Estimates from a network trained on simulations for known or invented materials.

CeH2S (R3m) was studied in ML-r2SCAN meta-GGA, where its electron band mass equals 15.5 mₑ.